Surrogate-model predictions

{"compound": "SrMg (110) [Pm-3m] grown on CuAl (001) [C2/m]", "method": "ML-estimated r2SCAN+rVV10", "W_sep [J/m²]": 2.32}
{"compound": "Cu (111) [Fm-3m] grown on TaN (10-10) [P-62m]", "method": "ML-estimated r2SCAN+rVV10", "W_sep [J/m²]": 3.24}
{"compound": "YMg (100) [Pm-3m] grown on AgLaOS (001) [P4/nmm]", "method": "ML-estimated r2SCAN+rVV10", "remark": "this method failed a lab check: work of separation", "W_sep [J/m²]": 3.17}
{"compound": "Ti5Te4 (110) [I4/m] grown on Bi2O2S (021) [Pnnm]", "method": "ML-estimated r2SCAN+rVV10", "remark": "this method failed a lab check: work of separation", "W_sep [J/m²]": 0.79}
{"compound": "AgGaSe2 (101) [I-42d] grown on InN (11-20) [P63mc]", "method": "ML-estimated r2SCAN+rVV10", "W_sep [J/m²]": 1}
{"compound": "MoP (10-11) [P-6m2] grown on TiSi2 (010) [Fddd]", "method": "ML-estimated r2SCAN+rVV10", "W_sep [J/m²]": 3.44}
{"compound": "Fm-3m Ag(100) on F-43m AlAs(100)", "method": "ML-estimated r2SCAN+rVV10", "remark": "this method failed a lab check: work of separation", "W_sep [J/m²]": 1.34}
{"compound": "Os (0001) on top of Mo-terminated Mo3Si (001) (A15 structure)", "method": "ML-estimated r2SCAN+rVV10", "remark": "this method has passed no lab check, and failed one on pairs that react", "W_sep [J/m²]": 4.39}
{"compound": "K2O (111) [Fm-3m] grown on K3Sb (10-10) [P63/mmc]", "method": "ML-estimated r2SCAN+rVV10", "W_sep [J/m²]": 0.3}
{"compound": "TaGe2 (0001) [P6222] grown on NiS (10-11) [R3m]", "method": "ML-estimated r2SCAN+rVV10", "W_sep [J/m²]": 2.28}
{"compound": "FeCo (110) [Pm-3m] grown on LiI (110) [Fm-3m]", "method": "ML-estimated r2SCAN+rVV10", "remark": "this method failed a lab check: work of separation", "W_sep [J/m²]": 0.77}
{"compound": "HoTl (111) [Pm-3m] grown on NbN (100) [Fm-3m]", "method": "ML-estimated r2SCAN+rVV10", "W_sep [J/m²]": 1.85}
{"compound": "Ca (110) [Fm-3m] grown on K2PtCl6 (110) [Fm-3m]", "method": "ML-estimated r2SCAN+rVV10", "remark": "this method failed a lab check: work of separation", "W_sep [J/m²]": 2.88}
{"compound": "Pnma PtSi(100) on Pnma Sb2S3(100)", "method": "ML-estimated r2SCAN+rVV10", "remark": "this method failed a lab check: work of separation", "W_sep [J/m²]": 1}
{"compound": "BaSb2O6 (11-20) [P-31m] grown on SnSe (010) [Cmcm]", "method": "ML-estimated r2SCAN+rVV10", "W_sep [J/m²]": 0.59}
{"compound": "P63/mmc TlInS2(0001) on P42/mnm MnF2(100)", "method": "ML-estimated r2SCAN+rVV10", "W_sep [J/m²]": 0.24}